Machine-learning estimates, not calculations

rutile TiO2 (space group P42/mnm), one C atom in place of a host Ti atom immediately neighbouring one C atom in an interstitial position
functional: ML-HSE06
fixed-charge binding energy for C_Ti(0) + C_i(+4) → C_Ti–C_i(+4): 1.93 eV

diamond cubic Si (space group Fd-3m), substitutional Pd on the Si sublattice next to Sn on the Si site
functional: estimated HSE06
binding energy of the neutral pair: 0.24 eV

monoclinic ZrO2, vacancy left by a missing O atom paired with one B atom in place of a host Zr atom at nearest-neighbour distance
functional: surrogate HSE06
binding energy of the 0 complex: 1.03 eV

α-GaN, hafnium on the gallium site next to a manganese interstitial
functional: estimated HSE06
binding energy associated with Hf_Ga(+1) + Mn_i(0) + e⁻ → Hf_Ga–Mn_i(0): 0.34 eV

monoclinic HfO2, N replacing an O atom beside Hf on the O site
functional: ML-predicted HSE06
pair binding energy (Hf_O(+6) + N_O(+1) → Hf_O–N_O(+7)): 0.77 eV

4H-SiC, Na atom at an interstitial site beside B at a C site
functional: ML-predicted HSE06
fixed-charge binding energy for B_C(0) + Na_i(+1) → B_C–Na_i(+1): 0.46 eV

rutile SnO2 (space group P42/mnm), C interstitial adjacent to the Zr-on-Sn substitution
functional: ML-estimated HSE06
binding energy (positive if they attract) (Fermi level at mid-gap): 0.62 eV

β-Ga2O3 (space group C2/m), substitutional Ge on the Ga sublattice next to W replacing a Ga atom
functional: ML-HSE06
defect-pair binding energy for Ge_Ga(+1) + W_Ga(+2) → Ge_Ga–W_Ga(+3): -0.7 eV

BN (space group F-43m), substitutional beryllium on the boron sublattice next to manganese substituting for boron
functional: surrogate HSE06
binding energy in the neutral charge state: 2.75 eV

sapphire (Al2O3), vacancy left by a missing O atom in the first coordination shell of one As atom in place of a host O atom
functional: surrogate HSE06
binding energy of the pair in charge state +5: -0.84 eV

MgO (space group Fm-3m), F in place of one O atom next to a missing Mg atom
functional: estimated HSE06
fixed-charge binding energy for F_O(+1) + v_Mg(-2) → F_O–v_Mg(-1): 1.36 eV

A-La2O3, single H interstitial and S at a site normally held by O on neighbouring sites
functional: ML-estimated HSE06
E_B (neutral): 0.45 eV

rhombohedral LaAlO3 (space group R-3c), substitutional W on the Al site and an interstitial F atom on neighbouring sites
functional: surrogate HSE06
binding energy for W_Al(+1) + F_i(-1) → W_Al–F_i(0): 0.48 eV

fluorite CaF2, complex of yttrium in place of one calcium atom and a Mn_i interstitial
functional: ML-estimated HSE06
binding energy associated with Y_Ca(+1) + Mn_i(+1) → Y_Ca–Mn_i(+2): -0.28 eV

β-Si3N4, Ge_Si substitution next to Zr substituting for Si
functional: ML-HSE06
defect-pair binding energy for Ge_Si(-2) + Zr_Si(0) → Ge_Si–Zr_Si(-2): 0.65 eV

crystalline InGaZnO4, with Ga and Zn ordered in rows, Ti_Ga-Zn_Ga pair
functional: estimated HSE06
binding energy with the Fermi level at the conduction band's bottom: 0.5 eV

zinc-blende GaP, single Mg atom replacing Ga next to the Na interstitial
functional: estimated HSE06
energy lowering upon pairing, Mg_Ga(-1) + Na_i(+1) → Mg_Ga–Na_i(0): 0.48 eV

zinc-blende CdTe, barium substituting for cadmium next to iodine on the tellurium site
functional: estimated HSE06
binding energy (positive if they attract) (Ba_Cd(0) + I_Te(+1) → Ba_Cd–I_Te(+1)): 0.2 eV

cubic diamond (C), O substituting for C paired with a Mn atom at an interstitial site
functional: surrogate HSE06
binding energy of the pair in charge state -1: 5.73 eV

germanium, Bi on Ge's site next to O on Ge's site
functional: ML-estimated HSE06
energy lowering upon pairing, Bi_Ge(+1) + O_Ge(0) → Bi_Ge–O_Ge(+1): 1.23 eV

romarchite (SnO), first-neighbour pair formed by substitutional Sc on the Sn site and La on the Sn sublattice
functional: surrogate HSE06
binding energy at E_F = mid-gap: 0.38 eV

wurtzite AlN (space group P63mc), nearest-neighbor pair of Sr replacing an Al atom and Be replacing an Al atom
functional: estimated HSE06
pair binding energy at total charge -2: -0.2 eV

zinc-blende GaAs (space group F-43m), Cr interstitial paired with a H_i interstitial
functional: ML-predicted HSE06
complex binding energy, Cr_i(0) + H_i(+1) → Cr_i–H_i(+1): 1.06 eV

α-quartz SiO2, Cd on the Si sublattice in the first coordination shell of an interstitial Cr atom
functional: ML-HSE06
binding energy (positive if they attract) (Fermi level at the valence band's top): 1.62 eV

hafnon (HfSiO4), 1NN complex of H at an interstitial site with one W atom in place of a host Si atom
functional: ML-predicted HSE06
binding energy when E_F lies at the conduction band's bottom: -0.28 eV

bixbyite Sc2O3, complex of one Te atom in place of a host O atom and the Ge-on-Sc substitution at nearest-neighbour separation
functional: ML-estimated HSE06
binding energy (positive if they attract) (Ge_Sc(-1) + Te_O(0) → Ge_Sc–Te_O(-1)): 1.22 eV

zinc-blende GaSb (space group F-43m), substitutional F on the Sb site directly beside a single Y atom replacing Ga
functional: ML-predicted HSE06
pair binding energy at total charge +1: 1.02 eV

HfZrO4 (space group Pc), N on the O sublattice next to Ca substituting for Hf, an ordered alloy
functional: surrogate HSE06
energy gain upon Ca_Hf(-2) + N_O(+2) → Ca_Hf–N_O(0): 1.11 eV

2H-WSe2 (space group P63/mmc), titanium on the tungsten site beside boron substituting for tungsten
functional: surrogate HSE06
binding energy (positive if they attract) (B_W(-1) + Ti_W(0) → B_W–Ti_W(-1)): 0.38 eV

ceria (CeO2) (space group Fm-3m), complex of the O vacancy and the Y-on-Ce substitution at nearest-neighbour separation
functional: ML-predicted HSE06
energy gain upon Y_Ce(-1) + v_O(+2) → Y_Ce–v_O(+1): 0.6 eV

bulk 2H-WS2, Fe atom occupying a W site beside Cl substituting for S
functional: surrogate HSE06
neutral-state association energy: 0.71 eV

cubic In2O3, S on O's site next to Si on In's site
functional: estimated HSE06
binding energy of the complex formed via S_O(0) + Si_In(+1) → S_O–Si_In(+1): 0.58 eV